formula, symmetry, functional, result
CsCl-type HoZn, -, ML-r2SCAN meta-GGA, bulk modulus divided by modulus of rigidity 1.81
Sr2Yb3ZnSn3Pd7, #99, ML-r2SCAN meta-GGA, luminous transmittance of a 10 nm thick film 38.0 %
Sr2LaMoO6, #2, ML-r²SCAN+U, predicted volume deformation potential of the band gap aV 1.22 eV
Na2Mn2Bi2MoF18, #84, ML-r²SCAN+U, density-of-states mass md* for holes 8.4 m₀
TiZn6Si5Ir2Pd3, #10, ML-r2SCAN meta-GGA, "optical dielectric constant (imaginary part, 633 nm) 20.6"
Sr2YTh3Co6, #181, ML-r2SCAN meta-GGA, R(650 nm) 56.1 %
MnNbFe3CoB4, #166, ML-r2SCAN meta-GGA, Debye sound velocity vD 4.87 km/s
ordered Ba1.5Ca2.5CuGe3, #164, ML-r2SCAN meta-GGA, hyperbolic window width 0.018 eV
ZnScYO4, #11, ML-r²SCAN+rVV10, predicted minimum vertical gap between the valence and conduction bands 3.69 eV
Nb2SeS2, P21/c, ML-r²SCAN+rVV10, R(450 nm) 38.0 %
MnCo3Ge2, #194, ML-r2SCAN meta-GGA, minimum plasma energy ħω_p 2.69 eV
NdHg (111) (Pm-3m) with a WTe2 (001) (Pmn2_1) overlayer, -, ML-r²SCAN+rVV10, shortest distance across the interface 3.03 Å